# Neural-network predictions for materials that may not exist

## interface between Ta and 3C-SiC(001)
ML-r2SCAN meta-GGA results
interface energy: 1.48 J m⁻²

## CuBe2GaS4 (I-42m), Zn on Ga's site
an ML model of the study of a defect (r2SCAN, against HSE06's band edges) results
remark: further charges may be stable
defect formation energy for a midgap Fermi level, minimized over the allowed atomic chemical potentials: -0.35 eV

## SmRhB3C (I-42m)
ML-r2SCAN meta-GGA results
electrical resistivity at 300 K: 48 μΩ cm

## CoMnN2Sr (Pc)
ML-r2SCAN meta-GGA results
remark: without LO-TO splitting
highest Γ-point phonon frequency: 653 1/cm

## WSe2(0001) [P6_3/mmc] grown on Cr(111) [Im-3m]
ML-r2SCAN+rVV10 results
remark: this method failed a lab check
work per unit area to separate the interface into two free surfaces: 1.18 J m⁻²

## Fm-3m LuS(100) on Cmcm Ta3N5(001)
ML-r2SCAN+rVV10 results
remark: this method failed a lab check
work per unit area to separate the interface into two free surfaces: 2.33 J m⁻²

## Ca4GdTi6(01-12) (R-3m)
ML-r2SCAN meta-GGA results
workfunction: 2.85 eV

## LiS3W(11-20) (R3c)
ML-r2SCAN meta-GGA results
workfunction: 5.27 eV

## Ge2Se3 (C2), at 300 K
ML-r2SCAN+rVV10 results
phonon thermal conductivity of the isotopically pure crystal: 1.10 W/(m·K)

## InAs/In0.5625Al0.4375As0.5Sb0.5, (001) orientation, at the in-plane lattice constant of In0.25Al0.75Sb
ML-HSE06 + spin-orbit coupling results
remark: this method failed a lab check
valence-band edge of InAs above that of In0.5625Al0.4375As0.5Sb0.5: -0.08 eV

## amorphous aluminum silicon magnesium oxide (Al0.51Si0.25Mg0.24O1.505)
ML-HSE06 hybrid DFT results
remark: a learned potential made the glass
predicted energy gap including band tails: 5.23 eV

## NiAgMgF6 (P42nm)
ML-r2SCAN meta-GGA results
static k value: 7.1

## amorphous SiSrMgON (25.6 at.% Si, 9.8 at.% Sr, 3.9 at.% Mg, 52.2 at.% O and 8.5 at.% N)
ML-r2SCAN meta-GGA results
remark: a learned potential made the glass
predicted energy gap including band tails: 3.66 eV

## Si1−xGex (x = 0.21875)/Si, (001) orientation, at the in-plane lattice constant of Si0.25Ge0.75
ML-HSE06 + spin-orbit coupling results
remark: this method failed a lab check
valence-band edge of Si0.78125Ge0.21875 above that of Si: 0.10 eV

## Ba2In4PdSi3 (P-4m2)
ML-r2SCAN meta-GGA results
plasma frequency ωp: 3.14 eV

## Tl(0001) on SrSnO3(001) (orthorhombic perovskite structure)
ML-r2SCAN+rVV10 with HSE06 band edges results
electron injection barrier: 0.29 eV